Predictions of a model fitted to DFT for known or invented materials (not first-principles results).

| formula | symmetry | system | functional | result |
|---|---|---|---|---|
| Sm2MgGe2 | P1 | - | ML-r²SCAN | Young modulus 117 GPa |
| Na2Li3Al2Zn10Ga3S20 | No. 121 | - | ML-r²SCAN | F_vib(1000 K) -327 meV atom⁻¹ |
| La2Pu2Zn5Fe4Ir5 | Pmmm | - | ML-r²SCAN | atomization energy per atom with SOC 4.44 eV per atom |
| Ca2YVO6 | No. 36 | at a temperature of 300 K | ML-r²SCAN | frequency below which phonons contribute 90% of κ_L 271 cm⁻¹ |